Task: estimate the ML-r²SCAN result for Na2PuO2N4 (C2/m).
Answer: distance to the next conduction band of its spin 0.11 eV

Task: estimate the ML-r2SCAN+U result for LaMnCrO6 (P-31c).
Answer: distance to the next conduction band of its spin 0.02 eV

Task: estimate the ML-r²SCAN result for AuCrHfSe4 (P-4m2).
Answer: distance to the next conduction band of its spin 0.08 eV

Q: What does ML-r2SCAN+U give for FeCa3F8 (C222)?
A: The distance to the next conduction band of its spin is 0.14 eV.

Q: What does ML-r2SCAN+U give for Zn2Cr3Te3O9 (R-3)?
A: The distance to the next conduction band of its spin is 0.07 eV.

Task: estimate the ML-r2SCAN+U+rVV10 result for In2Ga2MnCl6 (C2/m).
Answer: distance to the next conduction band of its spin 0.21 eV

Q: What does ML-r²SCAN give for Ca2GdTaO6 (P21/c)?
A: The distance to the next conduction band of its spin is 0.04 eV.

Q: What does ML-r2SCAN+rVV10 give for K3UCl7 (Cm)?
A: The distance to the next conduction band of its spin is 0.03 eV.

Task: estimate the ML-r²SCAN result for Gd2H4Se (R-3m).
Answer: distance to the next conduction band of its spin 0.10 eV

Q: What does ML-r2SCAN+rVV10 give for C14H18CuTa4O14 (P-1)?
A: The distance to the next conduction band of its spin is 0.88 eV.

Task: estimate the ML-r2SCAN+rVV10 result for KNpCl5 (C2/c).
Answer: distance to the next conduction band of its spin 0.02 eV

Q: What does ML-r²SCAN give for CsCuSnF7 (Cmcm)?
A: The distance to the next conduction band of its spin is 0.01 eV.